ML-r2SCAN predicts that V4Ta2C5 (No. 12) has a longitudinal speed of sound of 7.4 km s⁻¹.
ML-r²SCAN+rVV10 gives C14H8N2O6Mo (No. 2) a longitudinal speed of sound of 3.5 km s⁻¹.
ML-r2SCAN gives LaYNi4Ru8W2 (No. 164) a longitudinal speed of sound of 5.1 km s⁻¹.
ML-r2SCAN gives Na2PtH2 (Immm) a longitudinal speed of sound of 3.1 km s⁻¹.
ML-r2SCAN predicts that Y2NiAl9 (No. 123) has a longitudinal speed of sound of 6.9 km s⁻¹.
ML-r2SCAN predicts that SrPdSi2 (No. 12) has a longitudinal speed of sound of 5.2 km s⁻¹.
ML-r2SCAN gives La6O8S (No. 148) a longitudinal speed of sound of 5.0 km s⁻¹.
ML-r2SCAN predicts that ScPd2Pt5 (No. 139) has a longitudinal speed of sound of 4.4 km s⁻¹.
ML-r2SCAN predicts that TbCu4Sn (F-43m) has a longitudinal speed of sound of 4.1 km s⁻¹.
ML-r2SCAN gives Y8Al2Ga (No. 12) a longitudinal speed of sound of 4.2 km s⁻¹.
ML-r2SCAN predicts that ThMnB4 (No. 55) has a longitudinal speed of sound of 7.1 km s⁻¹.
ML-r²SCAN+rVV10 gives ZrS5 (No. 63) a longitudinal speed of sound of 4.1 km s⁻¹.
ML-r2SCAN gives Er3O4Cl (No. 63) a longitudinal speed of sound of 4.6 km s⁻¹.
ML-r2SCAN gives Mg3Pd2Ga3 (No. 63) a longitudinal speed of sound of 4.5 km s⁻¹.
ML-r2SCAN gives Nb3Ag2WAu2 (No. 65) a longitudinal speed of sound of 4.3 km s⁻¹.
ML-r2SCAN predicts that Lu2GeO5 (P21/c) has a longitudinal speed of sound of 5.0 km s⁻¹.
ML-r2SCAN predicts that CoZn7 (No. 225) has a longitudinal speed of sound of 4.5 km s⁻¹.
ML-r2SCAN gives Hf4CoGa (No. 124) a longitudinal speed of sound of 3.7 km s⁻¹.
ML-r2SCAN gives BaSnMg4 (No. 51) a longitudinal speed of sound of 4.3 km s⁻¹.
ML-r2SCAN predicts that RuLaGaSi (No. 216) has a longitudinal speed of sound of 4.4 km s⁻¹.
ML-r2SCAN predicts that La3Fe3P2Pd6W2 (No. 194) has a longitudinal speed of sound of 4.5 km s⁻¹.
ML-r²SCAN+rVV10 gives Nb2HfTe4 (No. 15) a longitudinal speed of sound of 3.9 km s⁻¹.
ML-r²SCAN+U predicts that NdMgFe6Cu6O17 (No. 2) has a longitudinal speed of sound of 6.7 km s⁻¹.
ML-r2SCAN gives Y3HfAl3Pd2 (No. 189) a longitudinal speed of sound of 4.7 km s⁻¹.